Zn4Au4Ca3 in Immm
functional: ML-DFT-r2SCAN
σ_abs/V for a small spherical nanoparticle in water at λ = 700–1350 nm: 3.75 μm²/μm³

Co5Si9P in P-1
functional: ML-DFT-r2SCAN
σ_abs/V for a small spherical nanoparticle in water at λ = 700–1350 nm: 7.98 μm²/μm³

CsYbFe4 in P63/mmc
functional: ML-DFT-r2SCAN
σ_abs/V for a small spherical nanoparticle in water at λ = 700–1350 nm: 6.65 μm²/μm³

SrCu2Si2 in I4/mmm
functional: ML-DFT-r2SCAN
σ_abs/V for a small spherical nanoparticle in water at λ = 700–1350 nm: 10.7 μm²/μm³

CuBa2Te4 in P-4m2
functional: ML-DFT-r2SCAN
σ_abs/V for a small spherical nanoparticle in water at λ = 700–1350 nm: 8.9 μm²/μm³

VSc2Ta in P2/m
functional: ML-DFT-r2SCAN
σ_abs/V for a small spherical nanoparticle in water at λ = 700–1350 nm: 4.82 μm²/μm³

LaScIrAl in F-43m
functional: ML-DFT-r2SCAN
σ_abs/V for a small spherical nanoparticle in water at λ = 700–1350 nm: 6.14 μm²/μm³

MgPd6Al8 in R-3
functional: ML-DFT-r2SCAN
σ_abs/V for a small spherical nanoparticle in water at λ = 700–1350 nm: 8.27 μm²/μm³

Al4CoSc in Cmcm
functional: ML-DFT-r2SCAN
σ_abs/V for a small spherical nanoparticle in water at λ = 700–1350 nm: 4.61 μm²/μm³

Ba2MgGa in P41212
functional: ML-DFT-r2SCAN
σ_abs/V for a small spherical nanoparticle in water at λ = 700–1350 nm: 6.34 μm²/μm³

Pt4InCu5 in C2/m
functional: ML-r2SCAN+rVV10
σ_abs/V for a small spherical nanoparticle in water at λ = 700–1350 nm: 4.56 μm²/μm³

Ru4Ni5Cu6Nb3Ti2 in Pm
functional: ML-DFT-r2SCAN
σ_abs/V for a small spherical nanoparticle in water at λ = 700–1350 nm: 3.18 μm²/μm³

Zn3Hf2TaN6 in C2/m
functional: ML-DFT-r2SCAN
σ_abs/V for a small spherical nanoparticle in water at λ = 700–1350 nm: 8.8 μm²/μm³

Cu3Pd2La in I4/mmm
functional: ML-DFT-r2SCAN
σ_abs/V for a small spherical nanoparticle in water at λ = 700–1350 nm: 4.80 μm²/μm³

Mo9Zn3Lu4Y8 in I4mm
functional: ML-DFT-r2SCAN
σ_abs/V for a small spherical nanoparticle in water at λ = 700–1350 nm: 4.81 μm²/μm³

ThY3As4 in Cmmm
functional: ML-r2SCAN+rVV10
σ_abs/V for a small spherical nanoparticle in water at λ = 700–1350 nm: 8.9 μm²/μm³

Nb3PN in Cmcm
functional: ML-DFT-r2SCAN
σ_abs/V for a small spherical nanoparticle in water at λ = 700–1350 nm: 3.90 μm²/μm³

Pd6ScGe4 in P-6m2
functional: ML-DFT-r2SCAN
σ_abs/V for a small spherical nanoparticle in water at λ = 700–1350 nm: 5.73 μm²/μm³

Al3CoSr2Ge4 in P-4m2
functional: ML-DFT-r2SCAN
σ_abs/V for a small spherical nanoparticle in water at λ = 700–1350 nm: 5.63 μm²/μm³

MgTi2Si in Cmcm
functional: ML-DFT-r2SCAN
σ_abs/V for a small spherical nanoparticle in water at λ = 700–1350 nm: 4.63 μm²/μm³

Ga2Ag2AsPt4Au2 in Cmcm
functional: ML-DFT-r2SCAN
σ_abs/V for a small spherical nanoparticle in water at λ = 700–1350 nm: 4.84 μm²/μm³

MoTiGe in Pnma
functional: ML-DFT-r2SCAN
σ_abs/V for a small spherical nanoparticle in water at λ = 700–1350 nm: 4.28 μm²/μm³

HfGaN2 in I4_1/amd
functional: ML-DFT-r2SCAN
σ_abs/V for a small spherical nanoparticle in water at λ = 700–1350 nm: 12.6 μm²/μm³

ordered Sc2Mg0.5Zn2.5 in P4/mmm
functional: ML-DFT-r2SCAN
σ_abs/V for a small spherical nanoparticle in water at λ = 700–1350 nm: 6.34 μm²/μm³

La6Ge5S in C2/m
functional: ML-DFT-r2SCAN
σ_abs/V for a small spherical nanoparticle in water at λ = 700–1350 nm: 6.81 μm²/μm³

RuNdSi in P4/nmm
functional: ML-DFT-r2SCAN
σ_abs/V for a small spherical nanoparticle in water at λ = 700–1350 nm: 7.18 μm²/μm³

Au5Pd2CoFe7Mn2 in P4/mmm
functional: ML-DFT-r2SCAN
σ_abs/V for a small spherical nanoparticle in water at λ = 700–1350 nm: 4.85 μm²/μm³

Y3Ga4NiSr2 in P-4m2
functional: ML-DFT-r2SCAN
σ_abs/V for a small spherical nanoparticle in water at λ = 700–1350 nm: 6.24 μm²/μm³

TaB in Cmcm
functional: ML-DFT-r2SCAN
σ_abs/V for a small spherical nanoparticle in water at λ = 700–1350 nm: 4.83 μm²/μm³

ordered Ca0.25Sr0.75Ag in P4/mmm
functional: ML-DFT-r2SCAN
σ_abs/V for a small spherical nanoparticle in water at λ = 700–1350 nm: 13.2 μm²/μm³

In8Zn3Ca3 in Immm
functional: ML-DFT-r2SCAN
σ_abs/V for a small spherical nanoparticle in water at λ = 700–1350 nm: 3.56 μm²/μm³

Y2SrSe3 in Immm
functional: ML-r2SCAN+rVV10
σ_abs/V for a small spherical nanoparticle in water at λ = 700–1350 nm: 17.9 μm²/μm³